According to ML-r2SCAN meta-GGA, a film of crystalline PtRu on a-ZrO₂, interfacial oxygen 4.5 nm⁻² (remark: a learned potential made the glass; this method failed a lab check) has a metal gate effective work function of 5.5 eV.